Learned estimates of DFT results for real and hypothetical materials.

Formula	Symmetry	Case	Functional	Remark	Result
In₂AlCrS₆	R3, no. 146	-	ML-r²SCAN+U and HSE06	-	n_max − n_min 0.049
Ba₅W₄O₁₅ (101̄4) surface	R3̄m, no. 166	-	ML-r2SCAN	-	direction-averaged surface stress (tensile positive) 0.62 N/m
BaMg₃ZrN₄	Cm, no. 8	Mg(Ba) center, in the growth limit that most favours this defect	ML-r²SCAN with HSE06 band edges	further charges may be stable	formation energy at the VBM for charge state 0 1.53 eV
Hf₂Rh	I4/mmm, no. 139	-	ML-r2SCAN	-	mean interband ε″ (800–2500 nm) 31.2